Estimated by a model fitted to DFT

- body-centered cubic Nb (110)/trigonal Ho2O2Se (01-11): ML-estimated r2SCAN+rVV10 (remark: this method failed a lab check: work of separation) work of separation 2.08 J/m²
- cubic AuZn (111)/hexagonal Ru7B3 (0001): ML-estimated r2SCAN+rVV10 work of separation 3.63 J/m²
- CrB-type TaB (111)/tetragonal TiAl3 (101): ML-estimated r2SCAN+rVV10 work of separation 4.07 J/m²
- cubic Sc3InN (110)/cubic LaRh2 (110): ML-estimated r2SCAN+rVV10 work of separation 3.06 J/m²
- Ca (111)/Sr2TiO4 (001) (K2NiF4 type) interface: ML-estimated r2SCAN+rVV10 (remark: this method failed a lab check: a work of adhesion's change between two substrates) work of separation 0.87 J/m²
- cubic InAs (110)/rhombohedral RbHoSe2 (10-14): ML-estimated r2SCAN+rVV10 work of separation 0.44 J/m²
- P4/mmm NbIr(101) on Cmcm ZrSi2(010): ML-estimated r2SCAN+rVV10 work of separation 4.55 J/m²
- CoAl(110) on N-ended TaN(0001) (tungsten carbide structure): ML-estimated r2SCAN+rVV10 (remark: this method has passed no lab check, and failed one on pairs that react) work of separation 4.15 J/m²
- P-62m Pd2Ge(10-10) on P-3m1 CaMg2N2(10-11): ML-estimated r2SCAN+rVV10 (remark: this method failed a lab check: work of separation) work of separation 1.69 J/m²
- tetragonal PdHg (110)/rhombohedral Fe2O3 (0001): ML-estimated r2SCAN+rVV10 (remark: this method failed a lab check: work of separation) work of separation 1.32 J/m²
- FeB-type ZrGe (001)/face-centered cubic Pb (111): ML-estimated r2SCAN+rVV10 work of separation 1.42 J/m²
- P-62m Pt2Ge(10-10) on Pm-3m MgAg(110): ML-estimated r2SCAN+rVV10 work of separation 2.77 J/m²